These calculated values have been blurred a little, so none is exact

1. 4H-silicon carbide [P6<sub>3</sub>mc, no. 186], Be<sub>Si</sub>–F<sub>i</sub> complex: approximate hybrid DFT (HSE06) (remark: Be_Si–F_i can rearrange into a lower defect) (3-/1-) defect level below the bottom of the conduction band 0.44 eV